| Compound | Space group | Method | Imaginary part of the interband dielectric function at 1.25 eV |
|---|---|---|---|
| La3AlIn6N3 | P-4 | ML-r2SCAN meta-GGA | 27 |
| Sc6P3TeS2 | P4/mnc | ML-r2SCAN meta-GGA | 4.9 |
| Ta6PtZn5 | Cmmm | ML-r2SCAN meta-GGA | 32 |
| HfSb4Ga | Cmmm | ML-r2SCAN meta-GGA | 37 |
| LaSiSb | Cmcm | ML-r2SCAN meta-GGA | 16 |
| Ca6Gd3Nb3InSi11 | C2/m | ML-r2SCAN meta-GGA | 21 |
| Y4MnIn3Cu | C2 | ML-r2SCAN meta-GGA | 28 |
| MgNRhPd | F-43m | ML-r2SCAN meta-GGA | 19 |
| Y2VAl | P4/mmm | ML-r2SCAN meta-GGA | 20 |
| Mo3Ir3Pd2 | Immm | ML-r2SCAN meta-GGA | 58 |
| ScCuSiMg | F-43m | ML-r2SCAN meta-GGA | 20 |
| Cd2PtGa5 | Cmcm | ML-r2SCAN meta-GGA | 56 |
| Y2Pd5Ga4 | Fmmm | ML-r2SCAN meta-GGA | 24 |
| La12Ga5Sn2Te3P11 | Cmcm | ML-r2SCAN+rVV10 | 8 |
| Zr18In5Si6Sn3Pt3 | I23 | ML-r2SCAN meta-GGA | 28 |
| YNbAu4Rh2 | P4/mmm | ML-r2SCAN meta-GGA | 30 |